None of the values below was calculated or measured; each is a machine-learned estimate of what the named method would yield. Some random noise has been added.

Question: For one Pd atom in place of a host Ge atom adjacent to the Pd_i defect in Ge, what is the complex binding energy (sum of the two neutral formation energies minus that of the neutral pair) in surrogate HSE06? Answer: 1.6 eV.
Evaluating the neutral-pair binding energy (positive when the pair is more stable than its separate neutral parts) for the 1NN complex of N on the O sublattice with the Ti interstitial in MgO with surrogate HSE06 gives about 5.3 eV.
For the binding energy (energy released when two neutral defects form a neutral pair) for one F atom in place of a host Si atom directly beside Zn at a site normally held by Ge in SiGe, the surrogate HSE06 value is 1.56 eV.
Note on one Mn atom in place of a host Zr atom with In at a site normally held by Zr as its nearest neighbour in monoclinic ZrO2 (remark: all defects neutral): defect-pair binding energy with surrogate HSE06 is 1.1 eV.
Surrogate HSE06 neutral binding energy (referenced to the two isolated neutral defects, positive if pairing is favoured) for a pair of adjacent defects in SiGe, ordered as zinc blende (the real alloy is random) comprising N at a site normally held by Ge and interstitial F: 2.73 eV.
In this work, the binding energy (separated minus paired, all defects neutral) for Be substituting for Ti and an interstitial Cr atom on neighbouring sites in tetragonal SrTiO3 at the surrogate HSE06 level is about 5.5 eV.
This section concerns the Cr(110)/Sn-ended 211 MAX-type Zr2SnC(0001) stack with 7.1 atoms of F per square nanometre between the layers (remark: not checked against measurements), whose work of separation after relaxation in surrogate r2SCAN is 0.6 J/m2.
The surrogate HSE06 functional places the defect-defect binding energy for the first-neighbour pair formed by the Au_Si substitutional defect and substitutional Ca on the Si site in SiGe (F-43m) (remark: all defects neutral) at 0.88 eV.
System: the amorphous Ho2Si2O7/Si(001) heterointerface hosting an extra Cu atom between lattice sites (remark: an idealized interface; a learned potential made the glass); functional: surrogate r2SCAN; best-site segregation energy: about -1.0 eV.
For CuPd(110) on fluorite-type PbF2(111) with Mn at a coverage of 1/4 ML between them (remark: not checked against measurements), the surrogate r2SCAN relaxed work of separation (impurity left on the energetically preferred surface) is 0.65 J/m2.
If surrogate HSE06 is used for the Ti-on-Mo substitution next to one Se atom in place of a host S atom in MoS2 (P63/mmc), the resulting neutral-pair binding energy (positive when the pair is more stable than its separate neutral parts) is about 0.10 eV.
Next is B on the Si sublattice at the interface of Si(111) with an overlayer of Pt2Ga3 (remark: an idealized interface), where surrogate r2SCAN puts the minimum segregation energy (interface minus semiconductor interior, at the most favourable site) at -0.53 eV.
With exchange and correlation described by surrogate r2SCAN, the relaxed separation energy per unit area for a film of Al(111) on B-ended aluminium diboride-type TaB2(0001) with Mg at 3/4 monolayer coverage at the interface (remark: not checked against measurements) is 1.7 J/m2.
We consider F at an interstitial site at the buried interface of Al (fcc)-covered Ge(111) (remark: an idealized interface), for which the surrogate r2SCAN segregation energy (final minus initial energy as the dopant leaves the semiconductor interior for the best interface site) is about -1.89 eV.
